However they are worded, all statements below give machine-learned estimates of the named method's results, not calculations or measurements. Some random noise has been added.

The ML-r2SCAN result for the relaxed work of adhesion of Rh (111)/rock salt-structured VN (001) with silicon at 1/4 monolayer coverage between film and substrate (remark: not checked against measurements) is 1.7 J/m^2.
Entry for the S–Co complex (S_i–Co_Hf) in hafnon (hafnium silicate): ML-HSE06 binding energy (positive if they attract) (between neutral defects) = 4.4 eV.
The table lists the ML-r2SCAN work of separation (relaxed separated slabs minus the joined interface, per unit area, with the impurity on its preferred side) for CuAu (101) on rock salt-structured TaC (001) with chromium at 13.9 atoms per nm² between them (remark: not checked against measurements) as about 3.16 J/m^2.
With ML-HSE06, the binding energy (positive means attraction) for neutral defects for the W_N–Cl_O complex in disilicon dinitride oxide (Cmc21, no. 36) is about 4.1 eV.
Our ML-HSE06 estimate of the overall cluster binding energy (all species neutral, positive when more stable than the fully separated parts) for a vacancy decorated with one Zn and one B on adjacent substitutional sites in Si-I is 2.5 eV.
Note on Te on Si's site next to interstitial Mn in diamond cubic Si (Fd-3m): binding energy (positive if they attract) (between neutral defects) with ML-HSE06 is about 0.4 eV.
As for Ni (111) in contact with wurtzite-structured AlN (10-10) across an interface containing hydrogen at a dose of 8.9e14 cm^-2 (remark: this method failed its lab check), the relaxed work of separation (impurity left on the energetically preferred surface) with ML-r²SCAN+rVV10 comes out at about 1.66 J/m^2.
Result for interstitial Mn next to interstitial Nb in zinc-blende SiGe (F-43m, an ordered alloy), ML-HSE06 level, pair binding energy (neutral defects, positive = bound): about 1.0 eV.
With ML-HSE06, the binding energy (positive if they attract) (between neutral defects) for interstitial oxygen complexed with a chlorine substitutional on selenium in cubic zinc selenide is about 2.3 eV.
For the segregation energy per atom (most stable interface position minus a position inside the semiconductor) for bismuth on the Si sublattice at the interface between Tm (hcp) and SiGe (110) (remark: an idealized interface), the ML-r2SCAN value is about -1.7 eV.
Question: For an interstitial sodium atom in the interfacial region of Au3Cu/Si (001) (remark: an idealized interface), what is the interface segregation energy (referenced to the dopant inside the semiconductor, negative if the best interface site attracts it) in ML-r2SCAN? Answer: -2.3 eV.
For the Rh (001)/delafossite-structured PtCoO2 (01-12) boundary decorated with 5.8 atoms of hydrogen per square nanometre (remark: not checked against measurements), we find the ML-r2SCAN work of adhesion (energy per area to part the interface into relaxed surfaces, leaving the impurity where the energy is lower) to be 2.16 J/m^2.
Entry for the interface between CoAl (110) and ZrO2 (-111) (baddeleyite type) containing carbon impurities at 4.5e14 cm⁻² (remark: this method failed a lab check: a work of adhesion's change between two substrates): ML-r²SCAN+rVV10 film-substrate work of separation (including relaxation, with the impurity remaining on the surface where it is more stable) = about 0.94 J/m^2.
In this work, the interstitial detachment energy (cost of moving the added interstitial far from the cluster, all species neutral) for Ge containing interstitial iron attached to the vacancy-centred N4V cluster at the ML-HSE06 level is about 1.2 eV.
